Estimated by a model fitted to DFT

Within ML-estimated r²SCAN+rVV10, BiGaO3(001) (Pcca) deposited on MnS(100) (Fm-3m) is found to have a work of separation (WoS) of 0.97 J/m².
Pnma Ni2Si(001) on Fm-3m PbSe(110) was studied in ML-estimated r²SCAN+rVV10 (remark: this method failed a lab check: work of separation), where its work of separation (WoS) equals 1.53 J/m².